Surrogate-model predictions (not calculations):

## orthorhombic Lu6S4Sn (Cmcm, #63), (001) surface plane
ML-r²SCAN+rVV10 results
surface energy per unit area: 1.24 J/m^2